# Values estimated by a neural network for known or invented materials (not calculations)

We ran ML-r2SCAN with HSE06 band edges on O replacing Sb (O_Sb) in half-Heusler TaRuSb (remark: further charges may be stable) and found that its transition level ε(0/−1) measured from the VBM is 0.55 eV.